ML-r²SCAN predicts that RbOH (space group P21/m) has a hole effective mass of 4 m_e.
ML-r²SCAN predicts that orthorhombic Ga6Mg5O14 (space group #51) has a hole effective mass of 4 m_e.
ML-r2SCAN+U gives triclinic V2Ti2LaO11 (space group #2) a hole effective mass of 5 m_e.
ML-r²SCAN predicts that Bi3SbI3BrO16 (space group P21) has a hole effective mass of 6 m_e.
ML-r2SCAN+rVV10 predicts that trigonal IrPBr2 (space group #156) has a hole effective mass of 1.6 m_e.
ML-r2SCAN+rVV10 gives monoclinic C9H7BrN2O4 (space group #4) a hole effective mass of 7 m_e.
ML-r²SCAN gives monoclinic Se2Ti3O8 (space group #15) a hole effective mass of 2.9 m_e.
ML-r²SCAN predicts that Y2RuPdO6 (space group P21/c) has a hole effective mass of 2.9 m_e.